Approximate values from a learned model for known or invented materials (not simulated directly)

Q: What does ML-r2SCAN+rVV10 with HSE06 band edges give for Tl(0001) on a CeO2(111) substrate?
A: The electron barrier is 0.84 eV.

Task: estimate the ML-HSE result for ZrMnSb2Pd10Se8 (space group Pm).
Answer: estimated band gap 0.00 eV